Estimated by a model fitted to DFT

Task: estimate the ML-predicted r2SCAN+rVV10 result for a Pmn21 Ag3PS4(100)/P21/c ZrO2(11-1) stack.
Answer: work of separation (WoS) 0.6 J/m2

Q: What does ML-predicted r2SCAN+rVV10 give for a P-62m TaN(10-10)/C2/m MnPS3(001) stack (remark: this method failed a lab check: work of separation)?
A: The work of separation (WoS) is 1.8 J/m2.

Q: What does ML-predicted r2SCAN+rVV10 give for Pm-3m Pd3Sn(111) on P-3m1 Sb2Te(0001)?
A: The work of separation (WoS) is 1.3 J/m2.

Task: estimate the ML-predicted r2SCAN+rVV10 result for I4/mmm WSi2(001) on R-3c Ni3C(10-14).
Answer: work of separation (WoS) 4.9 J/m2